| formula | theory | remark | n-type SBH [eV] |
|---|---|---|---|
| TiSe on a 3C-SiC (110) substrate | ML-r2SCAN with HSE06 band edges | this method failed a lab check | 0.44 |
| VSi2 on AlN(000-1) | ML-r2SCAN with HSE06 band edges | this method failed a lab check | 1.93 |